A fitted model's guesses (not simulated directly):

## Mg0.375Cd0.125Zn0.5O/In0.0625Al0.375Ga0.5625N heterostructure on GaN(0001)
ML-HSE06 with spin–orbit coupling results
remark: this method failed a lab check
valence band step from In0.0625Al0.375Ga0.5625N to Mg0.375Cd0.125Zn0.5O: -0.03 eV

## ZnxCd1−xSe (x = 0.0625)/HgxMg1−xSe (x = 0.25) heterostructure on Hg0.25Mg0.75Se(001)
ML-HSE06 with spin–orbit coupling results
remark: this method failed a lab check
valence band step from Hg0.25Mg0.75Se to Zn0.0625Cd0.9375Se: 0.36 eV

## Zn0.3125Mg0.6875S0.9375Te0.0625/GaAs heterostructure on InP(110)
ML-HSE06 with spin–orbit coupling results
remark: this method failed a lab check
valence band step from GaAs to Zn0.3125Mg0.6875S0.9375Te0.0625: -1.51 eV

## In0.125Al0.5625Ga0.3125Sb/GaAs0.9375P0.0625 on GaAs0.3125P0.6875(110)
ML-HSE06 with spin–orbit coupling results
remark: this method failed a lab check
valence band step from GaAs0.9375P0.0625 to In0.125Al0.5625Ga0.3125Sb: 1.06 eV

## AlN/In0.3125Al0.25Ga0.4375N heterostructure on GaN(0001)
ML-HSE06 with spin–orbit coupling results
remark: this method failed a lab check
valence band step from In0.3125Al0.25Ga0.4375N to AlN: -0.69 eV

## In0.625Al0.0625Ga0.3125P/AlxGa1−xAs (x = 0.25) heterostructure on GaAs(001)
ML-HSE06 with spin–orbit coupling results
remark: this method failed a lab check
valence band step from Al0.25Ga0.75As to In0.625Al0.0625Ga0.3125P: -0.32 eV

## In0.75Ga0.25As0.1875P0.8125/AlAs heterostructure on Ge(110)
ML-HSE06 with spin–orbit coupling results
remark: this method failed a lab check
valence band step from AlAs to In0.75Ga0.25As0.1875P0.8125: 0.36 eV

## In0.5Al0.1875Ga0.3125As/CdS1−xTex (x = 0.125) heterostructure on InAs(001)
ML-HSE06 with spin–orbit coupling results
remark: this method failed a lab check
valence band step from CdS0.875Te0.125 to In0.5Al0.1875Ga0.3125As: 0.84 eV

## In0.4375Ga0.5625As/Al0.125Ga0.875Sb on InP(001)
ML-HSE06 with spin–orbit coupling results
remark: this method failed a lab check
valence band step from Al0.125Ga0.875Sb to In0.4375Ga0.5625As: -0.76 eV

## Ge/AlAs1−xSbx (x = 0.25) heterostructure on GaAs(001)
ML-HSE06 with spin–orbit coupling results
remark: this method failed a lab check
valence band step from AlAs0.75Sb0.25 to Ge: 0.74 eV

## InxAl1−xAs (x = 0.0625)/In0.75Al0.25As0.5P0.5 heterostructure on Si0.8125Ge0.1875(001)
ML-HSE06 with spin–orbit coupling results
remark: this method failed a lab check
valence band step from In0.75Al0.25As0.5P0.5 to In0.0625Al0.9375As: -0.29 eV

## AlAs/Al0.6875Ga0.3125As0.375P0.625 heterostructure on AlAs0.4375P0.5625(001)
ML-HSE06 with spin–orbit coupling results
remark: this method failed a lab check
valence band step from Al0.6875Ga0.3125As0.375P0.625 to AlAs: 0.19 eV

## GaP1−xSbx (x = 0.5)/InxGa1−xP (x = 0.25) heterostructure on GaAs(001)
ML-HSE06 with spin–orbit coupling results
remark: this method failed a lab check
valence band step from In0.25Ga0.75P to GaP0.5Sb0.5: 0.78 eV

## GaAs1−xSbx (x = 0.6875)/MgSe1−xTex (x = 0.6875) heterostructure on ZnS(001)
ML-HSE06 with spin–orbit coupling results
remark: this method failed a lab check
valence band step from MgSe0.3125Te0.6875 to GaAs0.3125Sb0.6875: 1.35 eV

## AlxGa1−xP (x = 0.875)/GaAs1−xPx (x = 0.875) heterostructure on In0.0625Al0.9375P(001)
ML-HSE06 with spin–orbit coupling results
remark: this method failed a lab check
valence band step from GaAs0.125P0.875 to Al0.875Ga0.125P: -0.62 eV

## InP/AlSb heterostructure on GaSb(001)
ML-HSE06 with spin–orbit coupling results
remark: this method failed a lab check
valence band step from AlSb to InP: -0.45 eV

## InxAl1−xN (x = 0.3125)/InxAl1−xN (x = 0.25) heterostructure on GaN(0001)
ML-HSE06 with spin–orbit coupling results
remark: this method failed a lab check
valence band step from In0.25Al0.75N to In0.3125Al0.6875N: 0.14 eV

## InAs1−xSbx (x = 0.0625)/In0.125Al0.875As0.375Sb0.625 heterostructure on Al0.1875Ga0.8125Sb(001)
ML-HSE06 with spin–orbit coupling results
remark: this method failed a lab check
valence band step from In0.125Al0.875As0.375Sb0.625 to InAs0.9375Sb0.0625: -0.04 eV

## AlxGa1−xP (x = 0.8125)/GaP1−xSbx (x = 0.125) heterostructure on Al0.5Ga0.5P(001)
ML-HSE06 with spin–orbit coupling results
remark: this method failed a lab check
valence band step from GaP0.875Sb0.125 to Al0.8125Ga0.1875P: -0.96 eV

## Al0.25Ga0.75Sb/Al0.5625Ga0.4375As0.25Sb0.75 on InP(001)
ML-HSE06 with spin–orbit coupling results
remark: this method failed a lab check
valence band step from Al0.5625Ga0.4375As0.25Sb0.75 to Al0.25Ga0.75Sb: 0.35 eV

## AlAs/InxAl1−xP (x = 0.9375) heterostructure on CdTe(001)
ML-HSE06 with spin–orbit coupling results
remark: this method failed a lab check
valence band step from In0.9375Al0.0625P to AlAs: 0.07 eV

## ZnO/InxAl1−xN (x = 0.125) heterostructure on GaN(0001)
ML-HSE06 with spin–orbit coupling results
remark: this method failed a lab check
valence band step from In0.125Al0.875N to ZnO: 0.52 eV

## GaAs/GaP heterostructure on GaAs(001)
ML-HSE06 with spin–orbit coupling results
remark: this method failed a lab check
valence band step from GaP to GaAs: 0.28 eV

## Si0.59375Ge0.28125Sn0.125/Ge on Si(001)
ML-HSE06 with spin–orbit coupling results
remark: this method failed a lab check
valence band step from Ge to Si0.59375Ge0.28125Sn0.125: -0.33 eV

## InxGa1−xAs (x = 0.4375)/InxAl1−xAs (x = 0.25) heterostructure on Ge(110)
ML-HSE06 with spin–orbit coupling results
remark: this method failed a lab check
valence band step from In0.25Al0.75As to In0.4375Ga0.5625As: 0.49 eV

## GaAs/GaP heterostructure on GaAs0.5625P0.4375(110)
ML-HSE06 with spin–orbit coupling results
remark: this method failed a lab check
valence band step from GaP to GaAs: 0.54 eV

## Ge1−xSnx (x = 0.0625)/AlAs1−xPx (x = 0.4375) heterostructure on Si(110)
ML-HSE06 with spin–orbit coupling results
remark: this method failed a lab check
valence band step from AlAs0.5625P0.4375 to Ge0.9375Sn0.0625: 1.68 eV

## InxGa1−xAs (x = 0.5625)/GaAs heterostructure on GaAs0.5625Sb0.4375(001)
ML-HSE06 with spin–orbit coupling results
remark: this method failed a lab check
valence band step from GaAs to In0.5625Ga0.4375As: -0.10 eV

## In0.375Ga0.625As0.125P0.875/InxAl1−xP (x = 0.0625) heterostructure on GaP(001)
ML-HSE06 with spin–orbit coupling results
remark: this method failed a lab check
valence band step from In0.0625Al0.9375P to In0.375Ga0.625As0.125P0.875: 0.78 eV

## In0.5625Ga0.4375P/GaP0.5625Sb0.4375 on AlAs(110)
ML-HSE06 with spin–orbit coupling results
remark: this method failed a lab check
valence band step from GaP0.5625Sb0.4375 to In0.5625Ga0.4375P: -0.72 eV

## ZnS0.3125Se0.6875/Si on GaAs(001)
ML-HSE06 with spin–orbit coupling results
remark: this method failed a lab check
valence band step from Si to ZnS0.3125Se0.6875: -0.90 eV

## InxAl1−xAs (x = 0.9375)/AlAs1−xSbx (x = 0.6875) heterostructure on ZnSe0.3125Te0.6875(110)
ML-HSE06 with spin–orbit coupling results
remark: this method failed a lab check
valence band step from AlAs0.3125Sb0.6875 to In0.9375Al0.0625As: -0.10 eV